Estimates, from a fitted model

# ML-estimated lattice contribution to the thermal conductivity [W/mK]
Sn1.01S0.85Se0.15 | 0.84
FePdP6 | 15.7
Ca5As3 | 1.97
BeGeAs2 | 37.1
Ag0.38Sb0.62 | 0.74
Bi2TeCl | 0.77
Fe2P12W (C2/c) | 17.7
Ba7Al6AgP11 | 1.79
CuIn0.66Y0.34Te2 (I-42d) | 1.53
Eu3Pt0.04Si3.96P6 | 4.56
Fe4GeO7 | 8.0
SmFe10Re2 | 5.8
SePt0.94Ni0.06 | 9.5
Ga3GeBiTe3Se3 | 0.94
Na10Al3CdP7 | 1.21
CaZnSb2 | 1.28
ZnSiSb2 | 11.3
Ag0.004Cu0.006Bi2S3 | 0.99
CrPS2 | 8.0
GeB3SbTe7 | 1.29
NiTeGe | 4.67
Na8SiSb4 | 0.58
Eu0.192Ba0.768Fe4Sb11.94 | 1.70